Every entry in this file is a machine-learned estimate of what the listed functional would return, not a calculated or measured result. Some random noise has been added.

For Be on the Ge sublattice at the Ge(001) face beneath a layer of Y5Si3 (remark: an idealized interface), we find the surrogate r2SCAN energy of segregation (dopant at the optimal interface site minus dopant in the semiconductor) to be -1.22 eV.
The minimum segregation energy (interface minus semiconductor interior, at the most favourable site) obtained with surrogate r2SCAN for one Ga atom in place of a host Si atom at the buried interface of Ca5Ge3-covered SiGe(110) (remark: an idealized interface) is -1.3 eV.
The surrogate r2SCAN data give the interface segregation energy for the Be_Si substitutional defect placed at the Mo3Si-on-Si(111) interface (remark: an idealized interface) as -2.09 eV.
The surrogate r2SCAN result for the segregation energy per dopant atom of one N atom in an interstitial position at the junction of Ni3Sn4 and Si(111) (remark: an idealized interface) is about -1.2 eV.
For As substituting for Si at the plane of contact between TaB2 (AlB2 type) and Si(001) (remark: an idealized interface), we find the surrogate r2SCAN interface segregation energy (referenced to the dopant inside the semiconductor, negative if the best interface site attracts it) to be -0.7 eV.
Within surrogate r2SCAN, the best-site segregation energy for an extra Mn atom between lattice sites at the interface of NiSi2 on Ge(111) (remark: an idealized interface) comes to -3.4 eV.
